To the reader: each result here is what a machine-learned model estimates the named functional would give, not a calculation or measurement. Some random noise has been added.

At the ML-predicted hybrid DFT (HSE06) level, the binding energy of the complex (neutral pair from neutral constituents, energy released on pairing) for a pair made of a carbon-on-germanium substitution and a tungsten-on-germanium substitution in zinc-blende SiGe (#216, ordered mixed crystal) is 0.2 eV.
ML-predicted hybrid DFT (HSE06) puts the complex binding energy (positive = bound) for neutral pair from neutral constituents for the Pdᵢ-Nb_Ge associate in diamond-cubic Ge at about 1.10 eV.
Applied to interstitial Mn trapped by a vacancy with three Bi on neighbouring lattice sites in α-Ge, ML-predicted hybrid DFT (HSE06) gives the interstitial detachment energy (cost of moving the added interstitial far from the cluster, all species neutral) as 1.4 eV.
For Ru on Ge's site next to Ta on Ge's site in diamond-cubic Ge (Fd-3m), ML-predicted hybrid DFT (HSE06) gives the binding energy (> 0 is attractive) for neutral pair from neutral constituents as about 1.9 eV.
System: the Nb-C pair (Nb$_{\mathrm{Ge}}$–C$_{\mathrm{Ge}}$) in Ge; functional: ML-predicted hybrid DFT (HSE06); E$_{b}$ for neutral pair from neutral constituents (energy released on pairing): 1.5 eV.
With ML-predicted hybrid DFT (HSE06), the interstitial trapping energy for an extra Au atom between lattice sites bound to a single B2V defect in diamond-cubic Ge (remark: all defects neutral) is about 5.1 eV.
ML-predicted hybrid DFT (HSE06) pair binding energy (positive if bound) for neutral pair from neutral constituents for the (Ag_Si–Ru_i) defect complex in silicon-I: 2.0 eV.
According to ML-predicted hybrid DFT (HSE06), the binding energy for neutral pair from neutral constituents (energy cost of separating the pair) for the S–B complex (S(i)–B(Si)) in diamond cubic Si equals 1.12 eV.
The short answer is that the ML-predicted hybrid DFT (HSE06) total vacancy-dopant binding energy for a vacancy with one Si and three Sb on neighbouring lattice sites in α-Ge (remark: all defects neutral) is 4.50 eV.
Estimated interstitial-to-cluster binding energy for the defect in diamond-cubic Ge made by adding the Pt interstitial to a monovacancy with three Be substituted in its first shell (remark: all defects neutral) (ML-predicted hybrid DFT (HSE06)): about 3.6 eV.
The short answer is that the ML-predicted hybrid DFT (HSE06) binding energy (positive if they attract) (between neutral defects) for the F-C pair (Fᵢ–C(Ge)) in zinc-blende Si₀.₅Ge₀.₅ (atomically ordered alloy) is 0.9 eV.
For Ru on Si's site next to interstitial Zr in diamond cubic Si (Fd-3m), the ML-predicted hybrid DFT (HSE06) pair binding energy (neutral pair from neutral constituents, > 0 is attractive) is 1.89 eV.
The interstitial trapping energy (energy before capture minus energy after, neutral charge states throughout) that ML-predicted hybrid DFT (HSE06) assigns to a single Pd interstitial bound to a vacant site bordered by one Te in substitutional positions in α-germanium is about 2.7 eV.
For Si-I containing an interstitial Cl atom attached to a vacancy decorated with three Te on adjacent substitutional sites, the interstitial detachment energy (cost of moving the added interstitial far from the cluster, all species neutral) at the ML-predicted hybrid DFT (HSE06) level of theory is 2.9 eV.
The ML-predicted hybrid DFT (HSE06) data give the binding energy (positive if they attract) (between neutral defects) for Sr on Ge's site next to interstitial Mn in diamond-cubic Ge (Fd-3m) as 2.2 eV.
Note that the ML-predicted hybrid DFT (HSE06) binding energy of the added interstitial for the Zn interstitial held at the C3V cluster in diamond cubic Si (Fd-3m) (remark: all defects neutral) is 4.9 eV.
The ML-predicted hybrid DFT (HSE06) number for the Eb for neutral defects (energy released on pairing) of Ba on Ge's site next to Cr on Ge's site in diamond-cubic Ge (Fd-3m) is 1.97 eV.
